Al2AuCa3HgLiO8 (P2/m, no. 10) by an ML model of an independent-particle absorption spectrum (r2SCAN, shifted to HSE06's gap) => birefringence at 589 nm 0.26
Ba4InPdTi2 (P3m1, no. 156) by ML-r2SCAN => interband ε2 (0.5 eV) 42.6
Al2O9Sr3Te (P1, no. 1) by ML-r2SCAN => electron mass (along c) 0.53 m_e
CoGaLa (P4/nmm, no. 129) by ML-r2SCAN => elastic constant (C33) 64 GPa
Ir2NiSn (I4/mmm, no. 139) by ML-r2SCAN => spin polarisation at Fermi level -35 %
Cu2O2SZr (P1, no. 1) by ML-r2SCAN => zero point energy 48.6 meV/atom
cesium hexafluorotitanate (P-3m1, no. 164) by ML-r2SCAN => isochoric specific heat at 298 K 0.458 J/(g K)
CdLa2O4 (I-42d, no. 122) by ML-r2SCAN => volume 16.1 Å³/atom
AcMoO12Rb3U2 (P1, no. 1) by ML-r2SCAN shifted to the HSE06 gap => predicted onset above band gap 0.218 eV
Ga2InMn2PdW2 (P4/mmm, no. 123) by ML-r2SCAN => elastic constant (C33) 182 GPa
Cu3Hf3S8 (R-3m) by ML-r2SCAN => universal anisotropy index 0.45
HfI6K2O18 (R-3, no. 148), at 300 K by ML-r2SCAN => median speed (heat carriers) 1.85 km/s